Note: every value here is a machine-learned estimate of the named method's result; none was calculated or measured. Some random noise has been added.

For the defect binding energy (pair and separate parts all uncharged, positive means bound) for the Pd_Ti substitutional defect directly beside a single Cl interstitial in SrTiO3, the ML-estimated HSE06 value is 0.49 eV.
The ML-estimated HSE06 defect-pair binding energy for S at an interstitial site next to S at a site normally held by O in GeO2 (P42/mnm) (remark: all defects neutral) is about 0.22 eV.
The short answer is that the ML-estimated HSE06 pairing energy (isolated neutral defects minus neutral pair, positive if bound) for an empty Zr lattice site adjacent to one Cl atom in place of a host O atom in ZrSiO4 (I41/amd) is 6.8 eV.
Turning to the nearest-neighbour configuration of a single Na interstitial and C on the Zn sublattice in ZnTe (F-43m), the ML-estimated HSE06 binding energy (energy released when two neutral defects form a neutral pair) amounts to about 0.6 eV.
Evaluating the binding energy (separated minus paired, all defects neutral) for the F interstitial next to one S atom in place of a host O atom in SnO with ML-estimated HSE06 gives 0.4 eV.
Next is the nearest-neighbour pair of the Cu interstitial and Ag occupying one Ti site in rutile TiO2 (remark: all defects neutral), where ML-estimated HSE06 puts the defect-defect binding energy at about 3.1 eV.
In the case of the nearest-neighbour pair of the Re_Hf substitutional defect and Cd on the Hf sublattice in HfZrO4, the binding energy (separated minus paired, all defects neutral) from ML-estimated HSE06 is 2.3 eV.
For AlAs containing the Bi_As substitutional defect and a single B interstitial as nearest neighbours, the neutral binding energy (referenced to the two isolated neutral defects, positive if pairing is favoured) expected from ML-estimated HSE06 is about 0.52 eV.
Property: binding energy (drop in energy from two distant neutral defects to one neutral pair); system: interstitial Nb as a nearest neighbour of the W_i defect in monoclinic HfO2; ML-estimated HSE06 value: 0.3 eV.
Entry for an interstitial Nb atom and interstitial Ru side by side in LaAlO3 (remark: all defects neutral): ML-estimated HSE06 pair binding energy = 1.30 eV.
Next is vanadium on the Al sublattice with one La atom in place of a host Al atom as its nearest neighbour in Al2O3 (R-3c), where ML-estimated HSE06 puts the pairing energy (isolated neutral defects minus neutral pair, positive if bound) at about 0.5 eV.
The value we adopt for the ML-estimated HSE06 binding energy (separated minus paired, all defects neutral) of the nearest-neighbour configuration of the H_i defect and H at an interstitial site in SnO2 (P42/mnm) is 1.4 eV.
The table lists the ML-estimated HSE06 defect-defect binding energy for the first-neighbour pair formed by an interstitial Pt atom and Cu on the Ga sublattice in GaP (remark: all defects neutral) as 1.9 eV.
The ML-estimated HSE06 result for the neutral-pair binding energy of a defect pair in monolayer MoTe2 with a single Ni adatom next to a single Mo adatom is 2.1 eV.
Our ML-estimated HSE06 estimate of the defect-pair binding energy (all species neutral, positive for attraction) for the C_i defect and the C_O substitutional defect in adjacent positions in the polar orthorhombic HfO2 lattice is 3.58 eV.
Using ML-estimated HSE06, we find that the defect binding energy (pair and separate parts all uncharged, positive means bound) for Ge substituting for In next to an empty In lattice site in crystalline InGaZnO4, with Ga and Zn ordered in rows is 2.7 eV.
